Estimates, from a fitted model

For each compound: ML-estimated melting temperature T_m [K]; ML-estimated Debye temperature [kelvins]
Ag1 C1 N1 Se1: 519, 130
Sm3Tl2In3S10: 1289, 220
In9 Ni8 Sm26: 1101, 200
Co2 Li6 O5 (P4₂/mnm): 1402, 570
Br21 Ce3 Cr2 Li6: 795, 170
ordered BrK₀.₅Rb₀.₅: 922, 150
Ir0.49Sn0.51O2: 1738, 460
Ag₀.₅₃Cd₀.₄₇: 914, 190
K5Mn3Al4Br23: 610, 130
CuZnPtS4: 1150, 300
Hg1 Na2 S4 Sn1: 990, 180
H4 K2 Pd1: 669, 230
Cr4 N1 (I4/m): 1737, 570
B2 Br8 Ni1: 461, 140
Cl6 Rb3 Sm1: 1065, 160
Gd4 O12 Zr3: 2558, 490
Gd₂.₉₉Nd₀.₀₁Ga₅O₁₂: 2042, 510
Br1 C1: 574, 170
Cr22 Gd1: 1922, 510
Cl4 N6 O2: 233, 170
Eu1 Sn1: 1453, 200
C2 In1 N4 Na1: 1126, 360
H5 P1: 124, 230
Ca₀.₂Re₀.₈: 2552, 260
Na2 P1 Rb1 (Fm3̄m): 892, 250
K1 Si2: 1034, 330
B18 F10 O2: 803, 470
SrTeH4O6: 911, 360
Cl6 K3 La1: 939, 190
Nb1 O6 Ti1 Yb1: 2164, 490
Br3 Lu1: 1227, 140
P-1 C23H12Br3HoO6Se4: 627, 210